Estimated by a model fitted to DFT

Crystal, Space group, System, Functional, Result
cubic BAs, F-43m, In_B-K_B complex, surrogate HSE06, charge-conserving binding energy for In_B(0) + K_B(-2) → In_B–K_B(-2) -0.07 eV
diamond-cubic Ge, Fd-3m, substitutional As on the Ge site in the first coordination shell of a single Zn atom replacing Ge, estimated HSE06, binding energy (positive if they attract) (As_Ge(+1) + Zn_Ge(-2) → As_Ge–Zn_Ge(-1)) 0.87 eV
zinc-blende GaAs, -, single Sr atom replacing Ga paired with the Ca_Ga substitutional defect at nearest-neighbour distance, ML-HSE06, binding energy with pair and constituents neutral 0.39 eV
CuAu-I ordered InGaAs2, -, "empty As lattice site paired with one Co atom in an interstitial position at nearest-neighbour distance, an ordered alloy", estimated HSE06, binding energy of the +2 complex 0.18 eV
baddeleyite-type HfO2, -, As at a site normally held by Hf next to the Zr_Hf substitutional defect, estimated HSE06, binding energy of the neutral pair 0.03 eV
rutile TiO2, P42/mnm, first-neighbour pair formed by Br at a site normally held by O and one S atom in place of a host O atom, ML-estimated HSE06, binding energy associated with Br_O(+1) + S_O(0) → Br_O–S_O(+1) 0.09 eV
2H-WS2, P63/mmc, nearest-neighbour pair of the C-on-S substitution and Se occupying one S site, estimated HSE06, pair binding energy at total charge -2 0.05 eV
wurtzite AlN, P63mc, V_N-Cl_i pair, ML-estimated HSE06, binding energy of the complex formed via v_N(-1) + Cl_i(-1) → v_N–Cl_i(-2) 1.48 eV
HfZrO4, Pc, "Sr_Hf-Co_i pair, an ordered alloy", ML-predicted HSE06, binding energy (positive if they attract) (Sr_Hf(-2) + Co_i(0) → Sr_Hf–Co_i(-2)) 0.36 eV
4H-SiC, -, Be interstitial with O on the C sublattice as its nearest neighbour, surrogate HSE06, fixed-charge binding energy for O_C(0) + Be_i(0) → O_C–Be_i(0) 1.34 eV
β-Ga2O3, -, S_O-W_Ga complex, ML-predicted HSE06, complex binding energy for total charge +3 -0.11 eV
α-Al2O3, -, Li_i defect immediately neighbouring an extra Co atom between lattice sites, surrogate HSE06, energy released by the reaction Co_i(+3) + Li_i(+1) → Co_i–Li_i(+4) -0.89 eV
wurtzite GaN, -, Hf on Ga's site next to interstitial H, estimated HSE06, E_B (neutral) 1.92 eV
cubic Y2O3, Ia-3, Al substituting for Y paired with a Cl interstitial, surrogate HSE06, binding energy of the complex formed via Al_Y(0) + Cl_i(-1) → Al_Y–Cl_i(-1) 0.7 eV
bulk hexagonal BN, -, O interstitial and the Cr_i defect on neighbouring sites, ML-predicted HSE06, pair binding energy (Cr_i(+1) + O_i(0) → Cr_i–O_i(+1)) 2.28 eV
monoclinic ZrO2, P21/c, "extra, interstitial Na atom beside In replacing a Zr atom", ML-predicted HSE06, stabilization energy of the pair in In_Zr(-1) + Na_i(-1) → In_Zr–Na_i(-2) 0.35 eV
alpha-BeO, -, Hf on the Be site paired with a Li atom occupying a Be site, surrogate HSE06, binding energy at E_F = the conduction band's bottom -0.7 eV
hexagonal La2O3, -, nearest-neighbor pair of an oxygen interstitial and calcium substituting for lanthanum, ML-predicted HSE06, binding energy (positive if they attract) (Ca_La(-1) + O_i(-2) → Ca_La–O_i(-3)) 0.11 eV
wurtzite ZnO, -, nearest-neighbour pair of a single Li interstitial and a single Li interstitial, ML-predicted HSE06, "binding energy, neutral complex from neutral partners -0.32 eV"
rutile GeO2, P42/mnm, Ga_Ge-Te_O pair, ML-estimated HSE06, "energy lowering upon pairing, Ga_Ge(-1) + Te_O(+1) → Ga_Ge–Te_O(0) 0.77 eV"
bixbyite In2O3, Ia-3, first-neighbour pair formed by a single Na atom replacing In and an extra O atom between lattice sites, ML-estimated HSE06, binding energy (positive if they attract) (Na_In(-2) + O_i(+1) → Na_In–O_i(-1)) 1.71 eV
α-quartz SiO2, -, 1NN complex of As on the Si sublattice with one Cr atom in an interstitial position, estimated HSE06, binding energy (positive if they attract) (Fermi level at the conduction band's bottom) 0.72 eV
alpha-SnO, P4/nmm, "La on Sn's site next to interstitial vanadium (V, which isn't a vacancy)", ML-DFT-HSE06, binding energy (positive if they attract) (La_Sn(-1) + vanadium_i(+3) → La_Sn–vanadium_i(+2)) 1.11 eV
zinc-blende InP, F-43m, nearest-neighbor pair of a H atom at an interstitial site and Ag in place of one In atom, surrogate HSE06, "complex binding energy, Ag_In(-1) + H_i(+1) → Ag_In–H_i(0) 0.99 eV"